{"compound": "MoSn4", "space_group": "P2/c", "method": "ML-r2SCAN meta-GGA", "reflectance at 633 nm [%]": 55.9}
{"compound": "MgCo3Ge7", "space_group": "P2_1/c, no. 14", "method": "ML-r2SCAN meta-GGA", "reflectance at 633 nm [%]": 53.4}